At the ML-r2SCAN level, Sb3PtMg (P-1) shows a resistivity times mean free path along best axis of 20.3 ×10⁻¹⁶ Ω m².